Properties predicted by machine learning for materials that may not exist (not simulated directly):

* Ba0.5Pb0.5Ti0.75Ge0.25O3/KxAg1−xNbO3 (x = 0.5) heterojunction (substrate: CaHfO3(001)): an ML model of a dielectric-dependent hybrid + spin-orbit coupling (remark: this method failed a lab check) electron barrier from the first layer into the second -0.40 eV